Machine-learning estimates, not calculations

Crystal & Theory & Remark & Work of separation [J/m²] \\
\hline
TaN(100) [Fm$\bar{3}$m]/CdAs$_2$O$_6$(10$\bar{1}$0) [P$\bar{3}$1m] & surrogate r2SCAN+rVV10 & this method failed a lab check: work of separation & 3.61 \\
SmRh(111) [Pm$\bar{3}$m]/InAs(110) [F$\bar{4}$3m] & surrogate r2SCAN+rVV10 & this method failed a lab check: work of separation & 2.18 \\